Q: What does ML-r²SCAN give for In7Ga8FeSb7Au21 [P63/mmc]?
A: The heat of formation is -0.16 eV atom⁻¹.

Task: estimate the ML-r²SCAN result for SrFe2O6 [P-1].
Answer: heat of formation -1.69 eV atom⁻¹

Task: estimate the ML-r2SCAN+rVV10 result for Li2ThBr5Cl [I4mm].
Answer: heat of formation -1.95 eV atom⁻¹

Q: What does ML-r²SCAN give for Ba6MoPdNa2 [P2_1/c]?
A: The heat of formation is -0.02 eV atom⁻¹.

Task: estimate the ML-r²SCAN result for Ta2NiH3 [Cc].
Answer: heat of formation -0.17 eV atom⁻¹

Task: estimate the ML-r²SCAN result for Cs3NpF6 [C2/m].
Answer: heat of formation -3.39 eV atom⁻¹

Task: estimate the ML-r²SCAN result for Hf5Al4 [P63/mcm].
Answer: heat of formation -0.35 eV atom⁻¹

Task: estimate the ML-vdW-DF3-opt2 result for ordered Ba0.5Ca0.5ZrO3 [P-31m].
Answer: heat of formation -3.38 eV atom⁻¹

Task: estimate the ML-r²SCAN result for Fe3Pt12Ge [P2/m].
Answer: heat of formation -0.24 eV atom⁻¹

Task: estimate the ML-GGA-PBEsol result for Fe6Cu3Mo26Pt24W6 [Amm2].
Answer: heat of formation -0.22 eV atom⁻¹

Q: What does ML-r²SCAN give for NiGeO3 [R-3c]?
A: The heat of formation is -1.55 eV atom⁻¹.

Q: What does ML-r²SCAN give for Ti2TaAlC2 [P-3m1]?
A: The heat of formation is -0.82 eV atom⁻¹.

Q: What does ML-r²SCAN give for Ca3LaSb3 [P2_13]?
A: The heat of formation is -1.32 eV atom⁻¹.

Q: What does ML-rev-vdW-DF2 give for YbCo3 [Cmcm]?
A: The heat of formation is -0.03 eV atom⁻¹.

Task: estimate the ML-r²SCAN result for ScTi4N6 [Cmcm].
Answer: heat of formation -1.84 eV atom⁻¹

Q: What does ML-r²SCAN give for Rb2Ge2Se5 [R3]?
A: The heat of formation is -0.78 eV atom⁻¹.